{"compound": "trigonal Sc₄Zn₅TeO₁₀", "space_group": "P3m1, trigonal", "method": "ML-DFT-r2SCAN", "static dielectric constant": 15.0}
{"compound": "BaZnSi3", "space_group": "Pnma", "method": "ML-DFT-r2SCAN", "room-temperature resistivity [μΩ-cm]": 47}
{"compound": "hexagonal Hf₄Ta₂GaC₅", "space_group": "P6₃/mmc, hexagonal", "system": "(101̄1) slab", "method": "ML-DFT-r2SCAN", "E_vac − EF [eV]": 3.76}
{"compound": "amorphous Y–Zr–W–Hf–O (24.3 at.% Y, 6.2 at.% Zr, 3.3 at.% W, 2.5 at.% Hf and 63.7 at.% O)", "method": "ML-DFT-r2SCAN", "remark": "a learned potential made the glass", "static dielectric constant": 19.8}
{"compound": "orthorhombic MgFeBRh₂", "space_group": "Immm, orthorhombic", "method": "ML-DFT-r2SCAN", "bulk modulus [GPa]": 173}
{"compound": "hexagonal YScAl", "space_group": "P6̄2m, hexagonal", "method": "ML-DFT-r2SCAN", "formation energy [eV atom⁻¹]": -0.34}
{"compound": "Sr6CaPbO2", "space_group": "Pm-3m", "system": "(110) surface", "method": "ML-RPBE", "E_ads(N) from RPBE [eV]": -0.53}
{"compound": "trigonal Li₂Zr₆N", "space_group": "P3̄m1, trigonal", "system": "(011̄2) slab", "method": "ML-DFT-r2SCAN", "E_vac − EF [eV]": 3.46}
{"compound": "monoclinic BaCu₃Fe₂Ta₂O₁₂", "space_group": "C2/m, monoclinic", "system": "(001) slab", "method": "ML-DFT-r2SCAN", "surface formation energy [J/m^2]": 1.17}
{"compound": "tetragonal RuRh₂Ni", "space_group": "P4/mmm, tetragonal", "method": "ML-DFT-r2SCAN", "estimated bandgap [eV]": 0.00}
{"compound": "Y2FeZrO6", "space_group": "P21/c", "method": "ML-r²SCAN+U", "CBM effective mass [m_0]": 4.3}
{"compound": "Hf₃Au/zirconia stack", "method": "ML-DFT-r2SCAN", "remark": "a learned potential made the glass; this method failed a lab check", "EWF [eV]": 3.71}
{"compound": "amorphous Ga12Si13Se53Te22", "method": "ML-r²SCAN+D3", "remark": "a learned potential made the glass", "estimated bandgap without tail states [eV]": 1.36}
{"compound": "monoclinic K₂Cr₂SnO₆", "space_group": "C2/m, monoclinic", "system": "(100) slab, from the bulk band edges", "method": "ML-DFT-r2SCAN", "ionization energy [eV]": 2.34}
{"compound": "triclinic BaDyMn₄O₇", "space_group": "P1, triclinic", "method": "ML-r²SCAN+U", "rigidity modulus [GPa]": 42.1}
{"compound": "film of cubic cesium lead chloride (110) on cubic silicon(110)", "method": "ML-r²SCAN+rVV10 with HSE06 band edges", "valence-band edge of CsPbCl₃ above that of Si [eV]": -0.29}
{"compound": "film of tetragonal thorium oxyselenide (001) on rhombohedral RbLaO₂(101̄4)", "method": "ML-r²SCAN+rVV10 with HSE06 band edges", "valence-band edge of ThOSe above that of RbLaO₂ [eV]": -0.60}
{"compound": "monoclinic Mn₂Ge₃P₂₀Se₃₅", "space_group": "P2₁/c, monoclinic", "method": "ML-DFT-HSE06", "estimated bandgap [eV]": 1.79}
{"compound": "cubic Zn₃BeSe₄", "space_group": "P4̄3m, cubic", "system": "substitutional nickel impurity at the beryllium site", "method": "ML-DD-RSH-CAM", "remark": "further charges may be stable", "charge-state transition level (0/-) referenced to the VBM [eV]": 2.50}
{"compound": "rhombohedral CuMnF₆", "space_group": "R3̄, rhombohedral", "method": "ML-DFT-r2SCAN", "bulk modulus [GPa]": 39.0}
{"compound": "LaC2 on InGaP2(001)", "method": "ML-r²SCAN with HSE06 band edges", "remark": "this method failed a lab check", "ΦBn [eV]": 0.53}
{"compound": "orthorhombic KMgMoF₆", "space_group": "Imma, orthorhombic", "system": "(101) slab, from the bulk band edges", "method": "ML-DFT-HSE06", "ionization energy [eV]": 5.53}
{"compound": "tetragonal GdPtSe", "space_group": "P4/nmm, tetragonal", "system": "(100) slab", "method": "ML-DFT-r2SCAN", "surface formation energy [J/m^2]": 0.76}
{"compound": "Rh(111) on Ga2O3(01−12) (corundum structure)", "method": "ML-r²SCAN+rVV10 with HSE06 band edges", "ΦBn [eV]": 1.68}
{"compound": "amorphous Fe68Ta32 oxide", "method": "ML-r²SCAN+rVV10", "remark": "a learned potential made the glass", "Young's modulus of elasticity [GPa]": 93}
{"compound": "monoclinic CaIr₄S₈", "space_group": "C2/m, monoclinic", "method": "ML-DFT-r2SCAN", "remark": "without LO-TO splitting", "highest phonon wavenumber at q = 0 (without LO–TO splitting) [cm-1]": 455}
{"compound": "amorphous Ta55Si45 oxide", "method": "an ML model of a learned potential", "density [g/cm3]": 4.72}
{"compound": "SrCu5Ga2", "space_group": "Immm", "method": "ML-DFT-r2SCAN", "plasma frequency [eV]": 5.75}
{"compound": "a-SiO₂/(Pa,Mg)Ox/a-HfO₂ (Pa:Mg = 75:25 in the interlayer)", "method": "ML-DFT-r2SCAN", "remark": "a learned potential made the glass; this method failed a lab check; the HfO2 is largely crystalline", "Vth change [V]": -0.195}
{"compound": "Fm-3m MgO(100) on I4/mmm Sr4As2O(001), fit 2", "method": "ML-r²SCAN+rVV10 with HSE06 band edges", "valence-band edge of MgO above that of Sr₄As₂O [eV]": -2.83}
{"compound": "TiPdGe–gallium nitride (101̄0) interface", "method": "ML-DFT-r2SCAN", "interfacial energy [J/m^2]": 0.78}
{"compound": "Ga3V8Mo4S24", "space_group": "P1", "method": "ML-QSGW", "estimated bandgap [eV]": 1.16}